# Surrogate-model predictions for real and hypothetical materials

When La₄TlGa₃As₄Se₅ (C2) is calculated with ML-r2SCAN+rVV10, the isotope-pure κ_ph at T = 300 K, averaged over directions (BTE, r2SCAN) is 0.84 W m⁻¹ K⁻¹.

When CsHg₂BTe₄ (P3₁21) (temperature: 300) is calculated with ML-r²SCAN, the isotope-pure κ_ph at T = 300 K, averaged over directions (BTE, r2SCAN) is 0.300 W m⁻¹ K⁻¹.

When C₁₇H₁₃N (C2/c) (temperature: 300) is calculated with ML-r²SCAN, the isotope-pure κ_ph at T = 300 K, averaged over directions (BTE, r2SCAN) is 1.52 W m⁻¹ K⁻¹.

We ran ML-r2SCAN+rVV10 on LiCd₃MoPb₉S₁₄ (P1̄) (300 K) and found that its lattice thermal conductivity κ_pure of isotopically pure material is 0.84 W m⁻¹ K⁻¹.

When In2TeSe2 (C2/m) (at 300 K) is calculated with ML-r2SCAN+rVV10, the lattice thermal conductivity κ_pure of isotopically pure material is 1.29 W m⁻¹ K⁻¹.

When the strontium vanadium oxide Sr₂V₂O₇ (Imma) (300 K) is calculated with ML-r²SCAN, the lattice thermal conductivity κ_pure of isotopically pure material is 2.12 W m⁻¹ K⁻¹.

We ran ML-r2SCAN+rVV10 on CsAuSiS₃ (C2/m) (300 K) and found that its lattice thermal conductivity κ_pure of isotopically pure material is 0.89 W m⁻¹ K⁻¹.

When the barium indium selenide BaIn₄Se₇ (Pc) (300 K) is calculated with ML-r2SCAN+rVV10, the lattice thermal conductivity κ_pure of isotopically pure material is 0.34 W m⁻¹ K⁻¹.

We ran ML-r²SCAN on BiAsTe₃ (Pnma) (temperature: 300) and found that its isotope-pure κ_ph at T = 300 K, averaged over directions (BTE, r2SCAN) is 0.70 W m⁻¹ K⁻¹.

We ran ML-r²SCAN on LaSbHf₂O₇ (P3₁21) (temperature: 300) and found that its isotope-pure κ_ph at T = 300 K, averaged over directions (BTE, r2SCAN) is 1.55 W m⁻¹ K⁻¹.

When the strontium calcium scandium selenide SrCa₂Sc₆Se₁₂ (P1̄) (300 K) is calculated with ML-r²SCAN, the lattice thermal conductivity κ_pure of isotopically pure material is 1.92 W m⁻¹ K⁻¹.

When the calcium iron aluminum oxide Ca₂FeAlO₅ (Pnma) (300 K) is calculated with ML-r2SCAN+U, the lattice thermal conductivity κ_pure of isotopically pure material is 3.4 W m⁻¹ K⁻¹.